Learned estimates of DFT results for known or invented materials:

[ML-r²SCAN+rVV10 with HSE06 band edges] hexagonal PdTe (101̄0) contact to cubic SiC₂N₄ (100) (remark: this method failed a lab check): electron Schottky barrier = 3.63 eV
[ML-r²SCANh] Y₂Nb₆Zn₃O₂₁ [P2₁] (remark: without LO-TO splitting): highest-frequency Γ mode without LO–TO splitting = 876 1/cm
[ML-HSE06 + spin-orbit coupling] In₀.₇₅Ga₀.₂₅As–Al₀.₃₇₅Ga₀.₆₂₅As₀.₅₆₂₅Sb₀.₄₃₇₅ heterointerface (substrate: InP(001)) (remark: this method failed a lab check): conduction band offset ΔEc (positive if lower in In₀.₇₅Ga₀.₂₅As) = 0.90 eV
[ML-r²SCAN+rVV10] amorphous aluminum tantalum oxide (Al₀.₅₈Ta₀.₄₂O₁.₉₂) (remark: a learned potential made the glass): mass density = 5.67 g/cc
[ML-RPBE] Hf3Ta3Os4Mg3 [I4mm], (001) surface: RPBE ΔE_ads(*N) = -1.12 eV
[an ML model of the study of adsorption in HSE06+D4 (starting from r²SCAN's structures)] Zr2Ti3Ge [P63/mmc], (0001) surface: ΔE_ads(H₂O) at the HSE06-D4 level = -1.22 eV
[ML-r²SCAN] BeO₂ [Pa3̄]: mean κ_lat at 300 K with no phonon–isotope scattering (r2SCAN phonon BTE) = 59 W/(m K)
[ML-r²SCAN] ScCo on 4H-SiC (0001̄): interface energy = 1.52 J/m^2